| formula | space group | system | functional | remark | result |
|---|---|---|---|---|---|
| KI$_2$PO$_2$(001) surface | C2/c, No. 15 | from the bulk band edges | ML-DFT-r2SCAN | - | ionization potential (IP) 6.17 eV |
| ordered Ra$_2$ScTa$_{0.25}$Nb$_{0.75}$O$_6$ | Cm, No. 8 | N replacing O, in the growth that favours it most | ML-r2SCAN with HSE06 band edges | further charges may be stable | ΔH$_f$ (E$_F$ = E$_{VBM}$ + E$_g$/2) 1.67 eV |
| amorphous As18Sb25Te32Se25 | - | - | ML-r2SCAN+rVV10 | a learned potential made the glass | density 5.40 g/cm^3 |
| Ir$_3$O$_7$(30$\bar{1}$) surface | P2$_1$/c, No. 14 | - | ML-DFT-r2SCAN | - | E$_{vac}$ − E$_F$ 6.26 eV |
| BaIn2Se4 | Fddd | W on In's site | ML-r2SCAN+rVV10 with HSE06 band edges | further charges may be stable | acceptor ionization energy (0/-) 2.59 eV |
| TlScGeS$_4$ | P2$_1$, No. 4 | interstitial S diffusion, path: the easiest | ML-HSE06 on a learned potential's paths | - | barrier height for migration 0.65 eV |
| melt-quenched amorphous 55.1HfO$_2$–26.1Ta$_2$O$_5$–18.8Y$_2$O$_3$ (mol%) | - | - | ML-r2SCAN+rVV10 | a learned potential made the glass | Young's modulus of elasticity 120 GPa |
| Lu$_2$FeRh$_3$(001) surface | P4/mbm, No. 127 | - | ML-DFT-r2SCAN | - | E$_{vac}$ − E$_F$ 3.21 eV |
| PtGa2Fe | P4/mmm | - | ML-DFT-r2SCAN | - | bulk modulus B 154 GPa |
| ScGa$_2$/Ge (110) Schottky junction | - | - | ML-DFT-r2SCAN | - | interfacial energy 0.46 J/m2 |
| cubic PbTiO$_3$ (110) grown on hexagonal BN (0001), lattice match 2 | - | - | ML-r2SCAN+rVV10 | this method failed a lab check | ideal work of separation (W$_{sep}$) 0.36 J/m2 |
| melt-quenched amorphous 40Bi$_2$O$_3$–36Ga$_2$O$_3$–24In$_2$O$_3$ (mol%) | - | - | ML-r2SCAN+rVV10 | a learned potential made the glass | formation energy E$_f$ -1.67 eV atom⁻¹ |
| 1L HfS$_2$ in contact with Y (10$\bar{1}$0) | - | - | ML-r2SCAN+rVV10 | - | unrelaxed work of separation W$_{sep}$ 2.62 J/m2 |
| Sr$_{0.5}$Ba$_{0.5}$TiO$_3$/CaSnO$_3$ interface grown on SrTiO$_3$(001) | - | - | an ML model of a dielectric-dependent hybrid + SOC | this method failed a lab check | conduction band offset (CaSnO$_3$ relative to Ba$_{0.5}$Sr$_{0.5}$TiO$_3$) 0.77 eV |
| Se in Ag at 650 K | - | - | ML-DFT-r2SCAN | - | ΔG$_{seg}$ (bulk → GB) -0.32 eV |
| monolayer GaSe on Sn(101) | - | - | ML-r2SCAN+rVV10 with HSE06 band edges | this method failed a lab check | n-type Schottky barrier height 0.83 eV |
| melt-quenched amorphous H$_{48}$N$_{17}$Si$_{35}$ (ρ = 2.735 g/cm³) | - | - | ML-DFT-r2SCAN | a learned potential made the glass | dielectric constant κ (static) 10.4 |
| Sc (0001) bonded to WO$_3$ (010) (monoclinic tungsten trioxide structure) | - | - | ML-r2SCAN+rVV10 with HSE06 band edges | - | n-type Schottky barrier height 0.03 eV |
| PbV$_3$In$_2$Te$_8$ | P$\bar{4}$, No. 81 | - | ML-r2SCAN+rVV10 | - | modulus of rigidity 15.2 GPa |
| YC$_4$(211) surface | P4/mbm, No. 127 | - | ML-DFT-r2SCAN | - | surface formation energy 0.93 J/m2 |
| Mo3Ga on 4H-SiC(0001) | - | - | ML-r2SCAN with HSE06 band edges | this method failed a lab check | n-type Schottky barrier height 1.09 eV |
| Zr6Tc4Pd3Pt21W | Amm2 | (111) surface | an ML model of the study of adsorption in HSE06+D4 (starting from r2SCAN's structures) | - | energy of adsorption of hydrogen from D4-corrected HSE06 -0.97 eV |
| melt-quenched amorphous 80.2SiO$_2$–14.4K$_2$O–5.4P$_2$O$_5$ (mol%) | - | - | ML-r2SCAN+rVV10 | a learned potential made the glass | formation energy E$_f$ -2.82 eV atom⁻¹ |
| amorphous Ta47Se32Sr21 oxide | - | - | an ML model of a learned potential | - | density 5.54 g/cm^3 |